Surrogate-model predictions

{"formula": "CoPt (001) grown on perovskite CaSnO3 (100)", "xc": "ML-estimated r2SCAN+rVV10", "remark": "this method failed a lab check: work of separation", "work of separation [J/m²]": 2.7}
{"formula": "TaSb2 (001) grown on AlInAs2 (112) [zincblende (110)]", "xc": "ML-estimated r2SCAN+rVV10", "remark": "this method failed a lab check: work of separation", "work of separation [J/m²]": 1.7}
{"formula": "IrO2 (110) grown on SnSb2Te4 (0001)", "xc": "ML-estimated r2SCAN+rVV10", "remark": "this method failed a lab check: work of separation", "work of separation [J/m²]": 1}
{"formula": "AlB2 (0001) grown on PrH2 (110)", "xc": "ML-estimated r2SCAN+rVV10", "work of separation [J/m²]": 2.1}
{"formula": "Si-terminated La2SiO5 (010) with an Al (111) overlayer", "xc": "ML-estimated r2SCAN+rVV10", "remark": "this method failed a lab check: a work of adhesion's change between two substrates", "work of separation [J/m²]": 1}
{"formula": "Pd2Si (11-21) grown on Pt3Ge (101)", "xc": "ML-estimated r2SCAN+rVV10", "work of separation [J/m²]": 3.2}
{"formula": "Ti5Te4 (110) grown on WO3 (001)", "xc": "ML-estimated r2SCAN+rVV10", "remark": "this method failed a lab check: work of separation", "work of separation [J/m²]": 0.8}
{"formula": "I41/a BaWO4(001) on P42/nmc Zn3P2(001)", "xc": "ML-estimated r2SCAN+rVV10", "work of separation [J/m²]": 0.6}
{"formula": "Rh2P (111) grown on ZnCN2 (110)", "xc": "ML-estimated r2SCAN+rVV10", "remark": "this method failed a lab check: work of separation", "work of separation [J/m²]": 0.9}
{"formula": "VTc (111) grown on Ni2Si (101)", "xc": "ML-estimated r2SCAN+rVV10", "work of separation [J/m²]": 4.6}
{"formula": "TaB2 (0001) grown on YbIn (100)", "xc": "ML-estimated r2SCAN+rVV10", "work of separation [J/m²]": 3.5}
{"formula": "P6/mmm YB2(10-11) on P-3m1 HfSe2(0001)", "xc": "ML-estimated r2SCAN+rVV10", "remark": "this method failed a lab check: work of separation", "work of separation [J/m²]": 1}
{"formula": "Cd (0001) grown on BaAgP (0001)", "xc": "ML-estimated r2SCAN+rVV10", "remark": "this method failed a lab check: work of separation", "work of separation [J/m²]": 0.6}
{"formula": "tetragonal YSi2 (001) grown on Ba2SnO4 (001)", "xc": "ML-estimated r2SCAN+rVV10", "remark": "this method failed a lab check: work of separation", "work of separation [J/m²]": 0.9}
{"formula": "Ta (110) grown on Ti2AlN (0001)", "xc": "ML-estimated r2SCAN+rVV10", "work of separation [J/m²]": 5.2}
{"formula": "TaAs (103) grown on RbBr (100)", "xc": "ML-estimated r2SCAN+rVV10", "remark": "this method failed a lab check: work of separation", "work of separation [J/m²]": 0.3}
{"formula": "PdHg (110) grown on CuAl (11-2)", "xc": "ML-estimated r2SCAN+rVV10", "work of separation [J/m²]": 2.4}
{"formula": "PtGe (011) grown on hexagonal NbN (10-12)", "xc": "ML-estimated r2SCAN+rVV10", "work of separation [J/m²]": 3.5}
{"formula": "I41md TaP(001) on Pnma PtSi(100)", "xc": "ML-estimated r2SCAN+rVV10", "work of separation [J/m²]": 4.1}
{"formula": "cubic LaAlO3 (110) grown on LaTaO4 (100)", "xc": "ML-estimated r2SCAN+rVV10", "work of separation [J/m²]": 1.6}
{"formula": "BaAg5 (0001) grown on Ca2Si (100)", "xc": "ML-estimated r2SCAN+rVV10", "remark": "this method failed a lab check: work of separation", "work of separation [J/m²]": 1.3}
{"formula": "P6222 TaGe2(0001) on R-3m Sb(0001)", "xc": "ML-estimated r2SCAN+rVV10", "work of separation [J/m²]": 1.2}
{"formula": "Yb3Si5 (10-11) grown on Mo3Ga (110)", "xc": "ML-estimated r2SCAN+rVV10", "work of separation [J/m²]": 3.8}
{"formula": "Zr2Ni (110) grown on Nb2AlC (0001)", "xc": "ML-estimated r2SCAN+rVV10", "work of separation [J/m²]": 4.4}